Estimates, from a fitted model

Each compound, then its ML-estimated band gap [eV]
SbP: 0.82
La₃Tl₀.₀₄₁K₀.₇₇₉SnS₇: 2.53
LaHg₃As₉Si: 0.74
SrIn₂Se₁.₃Te₂.₇: 1.53
AsGa₃Te₃: 1.00
ZnNiSO [Cmcm]: 1.72
Bi₂Mo₃S₁₂: 1.40
PbMnGeSe₄: 1.27